Machine-learning estimates, not calculations

Compound  Space group  Case  Functional  Migration barrier [eV]
rutile tin dioxide  P42/mnm  migration of the Te interstitial, 2+ charge state  estimated DFT (r2SCAN)  0.98
MoS2  P63/mmc  Ru migration by the interstitial mechanism, bulk 2H, charge +1  ML-DFT (r2SCAN)  1.15
LaAlO3  R-3c  Cr migration by the interstitial mechanism, rhombohedral, charge 0  ML-estimated hybrid DFT (HSE06)  1.57
diamond-cubic silicon  Fd-3m  migration of the Re interstitial, 1- charge state  ML-DFT (r2SCAN)  1.39